* Sr₂Ca₃LaCu₂Ga₄Si₆ (001) (C2/m, #12): ML-r²SCAN work function 2.66 eV
* junction between In₀.₁₈₇₅Al₀.₈₁₂₅As and In₀.₆₂₅Ga₀.₃₇₅P, (110) orientation, at the in-plane lattice constant of Ge: ML-HSE06 + spin-orbit coupling (remark: this method failed a lab check) hole barrier from the first layer into the second 0.06 eV
* Sc₆Se₃S₄ (R3, #146): ML-r2SCAN+rVV10 energy of formation -2.10 eV per atom
* Pb₂FeO₂Br₂ (C2/m, #12): ML-r2SCAN and r2SCAN+rVV10 static permittivity 23.1
* C₆H₁₄N₂O₁₀ (P1̄, #2): ML-r2SCAN+U hole mass 9.3 m_e
* La₂Dy₂AlCu₆Si₄ (P4̄2m, #111): ML-r²SCAN (remark: 4f levels left out) estimated band gap 0.00 eV
* Fd-3m ZrW2(110) on Aea2 Si2CN4(100): ML-r2SCAN+rVV10 with HSE06 band edges (remark: this method failed a lab check) electron barrier 2.74 eV
* Ge–Te–Se glass (12 at.% Ge, 21 at.% Te and 67 at.% Se): ML-r2SCAN+rVV10 (remark: a learned potential made the glass) Young's modulus 14.5 GPa
* bcc Mo, As as a dilute alloying solute: ML-r²SCAN heat of solution from its element 0.46 eV
* cubic SrN₂O₆(100) on trigonal SrMg₂N₂(0001): ML-r2SCAN+rVV10 (remark: this method failed a lab check) work of separation 0.58 J/m²
* LaZnPO (001) (P4/nmm, #129): ML-r²SCAN ionization potential 4.94 eV
* Sr₈Si₉Rh₃ (P3̄m1, #164): ML-PBEsol resistivity at 300 K 99 μΩ cm
* ZnBeSe₂ (Pmn2₁, #31): ML-r2SCAN+rVV10 (remark: without LO-TO splitting) top optical phonon 530 cm⁻¹
* monolayer GeSe on As(01-12): ML-r2SCAN+rVV10 unrelaxed work of separation 0.43 J/m²
* Tl₂Zr₄O₁₁ (100) (C2/c, #15): ML-r²SCAN ionization potential 6.83 eV
* tetragonal Fe₂B(001)/tetragonal HgCdTe₂(100) [zincblende (110)] interface: ML-r2SCAN+rVV10 with HSE06 band edges (remark: this method failed a lab check) electron barrier -0.54 eV